Machine-learning estimates, not calculations

1. monoclinic ZrO2, nearest-neighbor pair of an extra, interstitial Na atom and substitutional Lu on the Zr sublattice: surrogate HSE06 binding energy (positive if they attract) (Lu_Zr(-1) + Na_i(+1) → Lu_Zr–Na_i(0)) 0.31 eV
2. β-Ga2O3, Na-on-Ga substitution with La substituting for Ga as its nearest neighbour: ML-estimated HSE06 binding energy when E_F lies at the host's own trapped hole's level 0.41 eV
3. α-Al2O3, complex of Be replacing an Al atom and Lu in place of one Al atom: ML-predicted HSE06 complex binding energy with E_F at the conduction band's bottom 0.23 eV
4. alpha-quartz SiO2 (space group P3221), O at an interstitial site paired with the Cu_i defect at nearest-neighbour distance: ML-predicted HSE06 neutral-state association energy 4.77 eV
5. Si-I, first-neighbour pair formed by As substituting for Si and a single Cu interstitial: ML-estimated HSE06 defect-pair binding energy for As_Si(+1) + Cu_i(+1) → As_Si–Cu_i(+2) -0.42 eV
6. beta-SiC, Ag_C substitutional defect adjacent to a single K atom replacing Si: ML-predicted HSE06 complex binding energy with E_F at the valence band's top 2.89 eV
7. beta-Si3N4, substitutional As on the N sublattice paired with substitutional O on the N sublattice: ML-predicted HSE06 Fermi-level-dependent binding energy at the valence band's top -0.74 eV
8. monoclinic HfO2 (space group P21/c), complex of a Co atom at an interstitial site and an extra, interstitial N atom: ML-HSE06 binding energy (positive if they attract) (Co_i(+2) + N_i(+1) → Co_i–N_i(+3)) -0.03 eV